Neural-network predictions for possibly hypothetical materials (not calculations)

[ML-DFT (r2SCAN)] Ba2IrO2S2 (C2/m), at 300 K: frequency below which heat is carried (50%) = 47.3 cm-1